These calculated values have been blurred a little, so none is exact

* rhombohedral lanthanum aluminate (R-3c), N–Ca defect pair (N_O–Ca_La): approximate HSE06 (−1/−2) defect level above the top of the valence band 2.31 eV
* AlN (aluminum nitride), N–Si defect pair (N_i–Si_Al): approximate HSE06 (remark: the host may rearrange around Si_Al–N_i(-2)) (0/−2) defect level above the top of the valence band 4.27 eV